Surrogate-model predictions

[ML-r²SCAN] tetragonal zirconia (#137), Zr-vacancy-assisted migration of Zr-site Si, q=-4: migration barrier = 3.15 eV